(11$\bar{2}$) Al$_{4}$Zn$_{2}$Y$_{3}$ surface in C2/m / ML-r2SCAN meta-GGA / work function: 3.74 eV